formula & symmetry & theory & remark & result \\
\hline
monoclinic BaZr(AsO$_{4}$)$_{2}$ & #12 & ML-r²SCAN & - & CBM effective mass 1.06 mₑ \\
Si$_{0.83}$Al$_{0.17}$O$_{x}$N$_{y}$ glass (N/(N+O) = 0.05) & - & an ML model of a learned potential & - & density 2.31 g/cm3 \\
hexagonal MnSb(10$\bar{1}$0)/orthorhombic CsS(011) interface & - & ML-r2SCAN+rVV10 & this method failed a lab check & W$_{sep}$ 0.33 J/m^2 \\
In$_{0.4375}$Ga$_{0.5625}$As$_{0.625}$P$_{0.375}$/In$_{0.375}$Al$_{0.625}$As heterojunction (substrate: GaAs(001)) & - & ML-HSE06 + SOC & this method failed a lab check & conduction band offset (In$_{0.375}$Al$_{0.625}$As relative to In$_{0.4375}$Ga$_{0.5625}$As$_{0.625}$P$_{0.375}$) 0.39 eV \\
Ir(111) on MgTiO$_{3}$(0001) & - & ML-r2SCAN+rVV10 with HSE06 band edges & - & electron barrier height 3.01 eV \\
GaAs$_{0.5}$Sb$_{0.5}$/In$_{0.625}$Ga$_{0.375}$P heterojunction (substrate: In$_{0.875}$Ga$_{0.125}$As(001)) & - & ML-HSE06 + SOC & this method failed a lab check & valence band offset (GaAs$_{0.5}$Sb$_{0.5}$ relative to In$_{0.625}$Ga$_{0.375}$P) 0.56 eV \\
monoclinic Th$_{3}$Pd$_{2}$P$_{4}$ (010) & #12 & ML-r²SCAN & - & γ$_{surf}$ 1.25 J/m^2 \\
CuZn on ZnO(000-1) & - & ML-r2SCAN with HSE06 band edges & this method failed a lab check & electron barrier height 0.08 eV \\